Please note that all values here are machine-learned estimates of the indicated method's results, not actual calculations or measurements. Some random noise has been added.

Entry for a complex of Co at an interstitial site and Zn at an interstitial site in zinc-blende GeSi (ordered arrangement of the alloy atoms): ML-estimated HSE pairing energy for neutral pair from neutral constituents (energy released on pairing) = about 1.07 eV.
Evaluating the capture energy (drop in energy on adding one neutral interstitial to the neutral cluster) for silver at an interstitial site added to a cluster of one Ga substituted next to a vacancy in diamond cubic silicon (Fd-3m) with ML-estimated HSE gives about 4.0 eV.
[ML-estimated HSE] The binding energy (neutral pair from neutral constituents, energy cost of separating the pair) for the Sb-S pair (Sb_Si–S_i) in silicon (Si) is about 0.9 eV.
Note that the ML-estimated HSE complex binding energy for neutral pair from neutral constituents (energy cost of separating the pair) for the La_Ge–Hf_i pair in α-Ge is about 2.1 eV.
The ML-estimated HSE value of the binding energy (positive if they attract) (between neutral defects) for Cl on Ge's site next to W on Ge's site in diamond-cubic Ge (Fd-3m) is 1.91 eV.
Result for the vacancy-dopant cluster As3SiV in diamond-cubic germanium, ML-estimated HSE level, total association energy (energy released when the vacancy and all dopants come together, all species neutral): about 4.63 eV.
Property: association energy (neutral pair from neutral constituents, positive if bound); system: a Ta interstitial defect paired with a vanadium dopant on a Si site in zinc-blende Si₀.₅Ge₀.₅ (F4̄3m, an ordered alloy); ML-estimated HSE value: about 1.8 eV.
For the complex formed by Ag at a substitutional site and an O interstitial in diamond cubic elemental silicon (Fd3̄m, cubic), the ML-estimated HSE pairing energy for neutral defects (positive means attraction) is 0.69 eV.
The entry for one nitrogen atom in an interstitial position attached to a vacancy with one Si on neighbouring lattice sites in diamond-cubic Ge (Fd-3m) records the ML-estimated HSE interstitial binding energy (relative to the existing neutral cluster and a distant neutral interstitial, positive if bound) as 3.6 eV.
Entry for Cr on Ge's site next to interstitial B in diamond-cubic Ge (Fd-3m): ML-estimated HSE binding energy (positive if bound) for neutral pair from neutral constituents = 2.4 eV.
Note that the ML-estimated HSE E_b (isolated defects minus complex) for neutral defects for a defect pair of Si-site Zn and Si-site Hf (ZnSi–HfSi) in zinc-blende Si₀.₅Ge₀.₅ (an ordered alloy) is about 0.7 eV.
For the complex formed by a hafnium dopant on a germanium site and a tungsten dopant on a germanium site in zincblende Si<sub>0.5</sub>Ge<sub>0.5</sub> (F-43m, #216, ordered alloy), the ML-estimated HSE binding energy for neutral pair from neutral constituents (energy cost of separating the pair) is about 0.55 eV.
System: Fe_Ge-Zr_i in zinc blende SiGe (F-43m, long-range-ordered alloy); functional: ML-estimated HSE; pairing energy (> 0 is attractive) for neutral defects: 2.39 eV.
With ML-estimated HSE, the binding energy Eb (neutral pair from neutral constituents, energy cost of separating the pair) for the complex formed by a N substitutional and a C interstitial (N_Si–C_i) in Si is 3.0 eV.
Here the binding energy (positive if they attract) (between neutral defects) for interstitial Ag next to interstitial Hf in zinc-blende SiGe (F-43m, an ordered alloy) is given by ML-estimated HSE as 0.67 eV.
Within the ML-estimated HSE approximation, the attachment energy (one extra neutral interstitial joining a neutral cluster, positive if bound) for an extra cobalt atom between lattice sites held at a vacant site bordered by three Te in substitutional positions in diamond-cubic Ge (Fd-3m) takes the value 2.2 eV.
Here the E_bind (neutral defects, > 0 is attractive) for a defect pair of a Pt atom occupying a Si lattice site and a Bi atom occupying a Si lattice site in zinc-blende Si₀.₅Ge₀.₅ (F4̄3m, an ordered alloy) is given by ML-estimated HSE as 1.3 eV.
